Estimates, from a fitted model

For each compound: ML-estimated bulk modulus [GPa]; ML-estimated thermal conductivity [W/(cm K)]; ML-estimated Young's modulus [GPa]; ML-estimated volume per atom [Å³/atom]; ML-estimated melting temperature [K]
Fe1.53Co0.47SiO4 140, 0.026, 140, 10.78, 1539
Co1.7Zr0.4F2.3 100, 0.030, 100, 12.21, 1267
Zr3As7 119, 0.049, 165, 19.00, 1696
CoCrFeSn 161, 0.054, 133, 13.45, 1372
BrCu2MnO13Ru 24.8, 0.025, 31.2, 16.22, 587
AlRbTe2 16.4, 0.011, 22.8, 36.0, 1065
InO6RuSr2 (Fm-3m) 149, 0.029, 158, 13.12, 1925
ClGd6O12ReSc 140, 0.017, 160, 14.11, 2107